- Zn4Ta2O9 [P21, #4], interstitial tantalum, in the growth environment that most promotes this defect: ML-r2SCAN with HSE06 band edges (remark: further charges may be stable) defect formation energy with EF halfway between the VBM and CBM 0.1 eV
- amorphous Ge26Sn6Te45Se23: ML-r²SCAN (remark: a learned potential made the glass) static dielectric constant 23
- K5Sb6F [P-6m2, #187]: ML-r2SCAN+rVV10 G-modulus 9 GPa
- glassy Si0.81Ta0.14Y0.05O1.222N0.549: ML-r²SCAN (remark: a learned potential made the glass) energy of formation -2.3 eV/atom
- Ca2PdIn3 [P63/mmc, #194]: ML-r²SCAN G-modulus 36 GPa
- CuSe2N3 [F-43m, #216], manganese-on-copper substitution: ML-r2SCAN+rVV10 with HSE06 band edges (remark: further charges may be stable) ε(1+/0) − Ev 1.3 eV
- La2YGa7 [P-4m2, #115]: ML-r²SCAN bulk elastic modulus 72 GPa
- Li2BeI4 [Pnma, #62]: ML-r2SCAN+rVV10 bulk elastic modulus 20 GPa